Estimated by a model fitted to DFT

Task: estimate the ML-predicted r2SCAN+rVV10 result for orthorhombic FeAl3Si2 (100) grown on zircon-type zirconium silicate (110) (remark: this method failed a lab check: work of separation).
Answer: work of separation 1.25 J/m2

Q: What does ML-predicted r2SCAN+rVV10 give for Pm-3n V3Ge(111) on Pnma LaYO3(110) (remark: this method failed a lab check: work of separation)?
A: The work of separation is 2.07 J/m2.

Task: estimate the ML-predicted r2SCAN+rVV10 result for fcc silver (111) grown on rhombohedral chromium triiodide (0001) (remark: this method failed a lab check: work of separation).
Answer: work of separation 0.5 J/m2

Q: What does ML-predicted r2SCAN+rVV10 give for CrB-type nickel monoboride (010) grown on orthorhombic scandium monosilicide (010)?
A: The work of separation is 2.52 J/m2.

Q: What does ML-predicted r2SCAN+rVV10 give for cubic SrTl (111) grown on rhombohedral yttrium oxyfluoride (0001) (remark: this method failed a lab check: work of separation)?
A: The work of separation is 0.54 J/m2.

Q: What does ML-predicted r2SCAN+rVV10 give for cubic calcium selenide (100) grown on cubic LuNiSb (110)?
A: The work of separation is 0.78 J/m2.

Q: What does ML-predicted r2SCAN+rVV10 give for Pb(111) on ZrO2(110) (polar orthorhombic hafnia structure) (remark: this method failed a lab check: a work of adhesion's change between two substrates)?
A: The work of separation is 0.64 J/m2.

Task: estimate the ML-predicted r2SCAN+rVV10 result for B2 HoRh (111) grown on rhombohedral barium hexafluoronickelate(IV) (11-20) (remark: this method failed a lab check: work of separation).
Answer: work of separation 4.66 J/m2

Task: estimate the ML-predicted r2SCAN+rVV10 result for Pnma Fe3C(110) on I4/mcm TlInSe2(100) (remark: this method failed a lab check: work of separation).
Answer: work of separation 1.14 J/m2

Q: What does ML-predicted r2SCAN+rVV10 give for Fm-3m CoSi2(110) on Cmcm ScSi(111)?
A: The work of separation is 2.77 J/m2.

Q: What does ML-predicted r2SCAN+rVV10 give for P4/mmm PdHg(110) on P42/mnm MgTa2O6(101) (remark: this method failed a lab check: work of separation)?
A: The work of separation is 0.58 J/m2.

Q: What does ML-predicted r2SCAN+rVV10 give for Fm-3m NiSi2(110) on Cmcm ZrGe2(021)?
A: The work of separation is 1.87 J/m2.

Task: estimate the ML-predicted r2SCAN+rVV10 result for CuPd (110) deposited on molybdenum trioxide (100) (remark: this method failed a lab check: a work of adhesion's change between two substrates).
Answer: work of separation 0.9 J/m2

Q: What does ML-predicted r2SCAN+rVV10 give for Im-3m W(111) on I4/mcm V5Si3(110)?
A: The work of separation is 5.13 J/m2.

Task: estimate the ML-predicted r2SCAN+rVV10 result for rhombohedral PdCoO2 (0001) grown on orthorhombic bismuth oxysulfide (110) (remark: this method failed a lab check: work of separation).
Answer: work of separation 2.21 J/m2

Task: estimate the ML-predicted r2SCAN+rVV10 result for fcc gold (110) grown on δ-Ni2Si (001).
Answer: work of separation 2.93 J/m2